Approximate values from a learned model for real and hypothetical materials (not simulated directly).

At the ML-HSE06 + SOC level, In₀.₂₅Al₀.₅₆₂₅Ga₀.₁₈₇₅As/Cd₀.₆₈₇₅Mg₀.₃₁₂₅Se₀.₉₃₇₅Te₀.₀₆₂₅ on Zn₀.₅₇₅Cd₀.₄₂₅Se(001) (remark: this method failed a lab check) shows a conduction-band edge of Cd₀.₆₈₇₅Mg₀.₃₁₂₅Se₀.₉₃₇₅Te₀.₀₆₂₅ above that of In₀.₂₅Al₀.₅₆₂₅Ga₀.₁₈₇₅As of -0.52 eV.
According to ML-HSE06 + SOC, In₀.₀₆₂₅Al₀.₆₈₇₅Ga₀.₂₅Sb/GaSb on GaSb(001) (remark: this method failed a lab check) has a conduction-band edge of GaSb above that of In₀.₀₆₂₅Al₀.₆₈₇₅Ga₀.₂₅Sb of -0.44 eV.
At the ML-HSE06 + SOC level, InₓAl₁₋ₓSb (x = 0.1875)/AlₓGa₁₋ₓSb (x = 0.25) on GaSb(001) (remark: this method failed a lab check) shows a conduction-band edge of Al₀.₂₅Ga₀.₇₅Sb above that of In₀.₁₈₇₅Al₀.₈₁₂₅Sb of -0.23 eV.
According to ML-HSE06 + SOC, In0.125Al0.5Ga0.375N/Al0.5625Ga0.4375N on GaN(0001) (remark: this method failed a lab check) has a conduction-band edge of Al₀.₅₆₂₅Ga₀.₄₃₇₅N above that of In₀.₁₂₅Al₀.₅Ga₀.₃₇₅N of 0.49 eV.
According to ML-HSE06 + SOC, GaSb/In₀.₆₈₇₅Ga₀.₃₁₂₅P₀.₃₁₂₅Sb₀.₆₈₇₅ on GaAs(001) (remark: this method failed a lab check) has a conduction-band edge of In₀.₆₈₇₅Ga₀.₃₁₂₅P₀.₃₁₂₅Sb₀.₆₈₇₅ above that of GaSb of -0.38 eV.
At the ML-HSE06 + SOC level, Si₁₋ₓSnₓ (x = 0.125)/CdₓMg₁₋ₓS (x = 0.625) on Si₀.₅Ge₀.₅(001) (remark: this method failed a lab check) shows a conduction-band edge of Cd₀.₆₂₅Mg₀.₃₇₅S above that of Si₀.₈₇₅Sn₀.₁₂₅ of -0.06 eV.
According to ML-HSE06 + SOC, Hg0.625Mg0.375Se/In0.875Al0.125As on InP(001) (remark: this method failed a lab check) has a conduction-band edge of In₀.₈₇₅Al₀.₁₂₅As above that of Hg₀.₆₂₅Mg₀.₃₇₅Se of 0.30 eV.
According to ML-HSE06 + SOC, InAs₁₋ₓPₓ (x = 0.9375)/CdS on MgSe(110) (remark: this method failed a lab check) has a conduction-band edge of CdS above that of InAs₀.₀₆₂₅P₀.₉₃₇₅ of -0.17 eV.
According to ML-HSE06 + SOC, AlₓGa₁₋ₓAs (x = 0.125)/Al₀.₈₁₂₅Ga₀.₁₈₇₅As₀.₁₂₅P₀.₈₇₅ on Al₀.₁₂₅Ga₀.₈₇₅P(001) (remark: this method failed a lab check) has a conduction-band edge of Al₀.₈₁₂₅Ga₀.₁₈₇₅As₀.₁₂₅P₀.₈₇₅ above that of Al₀.₁₂₅Ga₀.₈₇₅As of -0.43 eV.
At the ML-HSE06 + SOC level, AlₓGa₁₋ₓAs (x = 0.1875)/InₓGa₁₋ₓAs (x = 0.3125) on GaAs(001) (remark: this method failed a lab check) shows a conduction-band edge of In₀.₃₁₂₅Ga₀.₆₈₇₅As above that of Al₀.₁₈₇₅Ga₀.₈₁₂₅As of -0.42 eV.
According to ML-HSE06 + SOC, In0.6875Ga0.3125As/AlAs0.25Sb0.75 on InP(001) (remark: this method failed a lab check) has a conduction-band edge of AlAs₀.₂₅Sb₀.₇₅ above that of In₀.₆₈₇₅Ga₀.₃₁₂₅As of 0.99 eV.
At the ML-HSE06 + SOC level, CdₓMg₁₋ₓS (x = 0.125)/HgₓMg₁₋ₓS (x = 0.0625) on Ge(001) (remark: this method failed a lab check) shows a conduction-band edge of Hg₀.₀₆₂₅Mg₀.₉₃₇₅S above that of Cd₀.₁₂₅Mg₀.₈₇₅S of -0.21 eV.
According to ML-HSE06 + SOC, GaAs0.3125Sb0.6875/AlAs on AlAs(001) (remark: this method failed a lab check) has a conduction-band edge of AlAs above that of GaAs₀.₃₁₂₅Sb₀.₆₈₇₅ of -0.12 eV.
According to ML-HSE06 + SOC, In0.3125Al0.6875P/Al0.75Ga0.25As on GaAs(001) (remark: this method failed a lab check) has a conduction-band edge of Al₀.₇₅Ga₀.₂₅As above that of In₀.₃₁₂₅Al₀.₆₈₇₅P of 0.27 eV.
According to ML-HSE06 + SOC, In₀.₁₂₅Ga₀.₈₇₅As₀.₁₂₅Sb₀.₈₇₅/In₀.₁₈₇₅Al₀.₁₂₅Ga₀.₆₈₇₅Sb on GaSb(001) (remark: this method failed a lab check) has a conduction-band edge of In₀.₁₈₇₅Al₀.₁₂₅Ga₀.₆₈₇₅Sb above that of In₀.₁₂₅Ga₀.₈₇₅As₀.₁₂₅Sb₀.₈₇₅ of 0.26 eV.
According to ML-HSE06 + SOC, Al0.75Ga0.25Sb/GaSb on InAs0.375P0.625(001) (remark: this method failed a lab check) has a conduction-band edge of GaSb above that of Al₀.₇₅Ga₀.₂₅Sb of -0.10 eV.
At the ML-HSE06 + SOC level, Al₀.₆₈₇₅Ga₀.₃₁₂₅As₀.₅₆₂₅Sb₀.₄₃₇₅/InₓAl₁₋ₓAs (x = 0.5) on In₀.₆₂₅Al₀.₃₇₅As(001) (remark: this method failed a lab check) shows a conduction-band edge of In₀.₅Al₀.₅As above that of Al₀.₆₈₇₅Ga₀.₃₁₂₅As₀.₅₆₂₅Sb₀.₄₃₇₅ of -0.49 eV.
At the ML-HSE06 + SOC level, AlₓGa₁₋ₓAs (x = 0.5)/GaAs₁₋ₓSbₓ (x = 0.25) on GaAs(001) (remark: this method failed a lab check) shows a conduction-band edge of GaAs₀.₇₅Sb₀.₂₅ above that of Al₀.₅Ga₀.₅As of -0.33 eV.
According to ML-HSE06 + SOC, ZnₓMg₁₋ₓTe (x = 0.8125)/InAs₁₋ₓPₓ (x = 0.8125) on InP(001) (remark: this method failed a lab check) has a conduction-band edge of InAs₀.₁₈₇₅P₀.₈₁₂₅ above that of Zn₀.₈₁₂₅Mg₀.₁₈₇₅Te of -1.18 eV.
At the ML-HSE06 + SOC level, ZnSe0.6875Te0.3125/GaAs0.9375Sb0.0625 on GaAs(001) (remark: this method failed a lab check) shows a conduction-band edge of GaAs₀.₉₃₇₅Sb₀.₀₆₂₅ above that of ZnSe₀.₆₈₇₅Te₀.₃₁₂₅ of -0.27 eV.
At the ML-HSE06 + SOC level, In₀.₈₁₂₅Ga₀.₁₈₇₅As₀.₃₁₂₅P₀.₆₈₇₅/In₀.₁₈₇₅Al₀.₁₈₇₅Ga₀.₆₂₅As on GaSb(110) (remark: this method failed a lab check) shows a conduction-band edge of In₀.₁₈₇₅Al₀.₁₈₇₅Ga₀.₆₂₅As above that of In₀.₈₁₂₅Ga₀.₁₈₇₅As₀.₃₁₂₅P₀.₆₈₇₅ of -0.04 eV.
According to ML-HSE06 + SOC, InₓAl₁₋ₓP (x = 0.25)/Si₁₋ₓSnₓ (x = 0.03125) on GaAs(110) (remark: this method failed a lab check) has a conduction-band edge of Si₀.₉₆₈₇₅Sn₀.₀₃₁₂₅ above that of In₀.₂₅Al₀.₇₅P of -0.33 eV.
At the ML-HSE06 + SOC level, Ge₁₋ₓSnₓ (x = 0.125)/GaAs₁₋ₓPₓ (x = 0.4375) on Si₀.₂₅Ge₀.₇₅(001) (remark: this method failed a lab check) shows a conduction-band edge of GaAs₀.₅₆₂₅P₀.₄₃₇₅ above that of Ge₀.₈₇₅Sn₀.₁₂₅ of 0.31 eV.
According to ML-HSE06 + SOC, InAs/AlP on GaAs(001) (remark: this method failed a lab check) has a conduction-band edge of AlP above that of InAs of 0.35 eV.